Machine-learning estimates, not calculations

film of hexagonal Tl(10-10) on orthorhombic PtSi(011) by estimated r²SCAN+rVV10 -> work of separation (WoS) 1.49 J/m²